Machine-learning estimates for known or invented materials

* BeLi<sub>2</sub>GeO<sub>4</sub>(100) surface (I-4): ML-r²SCAN valence band maximum below the vacuum level 7.0 eV
* MgCu<sub>2</sub>SiSe<sub>4</sub>(110) surface (Pmn2<sub>1</sub>): ML-r²SCAN valence band maximum below the vacuum level 5.0 eV
* CaAl<sub>4</sub>Se<sub>7</sub> (calcium aluminum selenide) (C2), (101)-oriented surface: ML-r²SCAN valence band maximum below the vacuum level 5.9 eV
* InBS3 (P61), (11-29) surface: ML-r2SCAN+rVV10 valence band maximum below the vacuum level 6.2 eV
* Bi<sub>2</sub>Te<sub>2</sub>O<sub>7</sub>(100) surface (C2/m): ML-GGA-PBEsol valence band maximum below the vacuum level 5.4 eV
* Cu<sub>4</sub>MgO<sub>5</sub> (copper magnesium oxide) (I4/m), (100)-oriented surface: ML-r²SCAN valence band maximum below the vacuum level 5.1 eV
* Zn<sub>3</sub>Hf<sub>2</sub>O<sub>7</sub> (zinc hafnium oxide) (Cmc2<sub>1</sub>), (110)-oriented surface: ML-r²SCAN valence band maximum below the vacuum level 6.5 eV
* RbHgSe (rubidium mercury selenide) (P2<sub>1</sub>/c), (001)-oriented surface: ML-r²SCAN valence band maximum below the vacuum level 3.9 eV
* Mn<sub>2</sub>P<sub>2</sub>S<sub>7</sub>(10-11) surface (R32): ML-r²SCAN valence band maximum below the vacuum level 5.8 eV
* (100) triclinic BaGd3HfMn2NO13 surface (P-1): ML-r²SCAN valence band maximum below the vacuum level 5.3 eV
* Mg2PbO4 (Fd-3m), (100) surface: ML-r2SCAN+U+rVV10 valence band maximum below the vacuum level 6.8 eV
* NiGe<sub>4</sub>Bi<sub>8</sub>Br<sub>2</sub>O<sub>20</sub>(111) surface (C2): ML-r2SCAN+rVV10 valence band maximum below the vacuum level 5.6 eV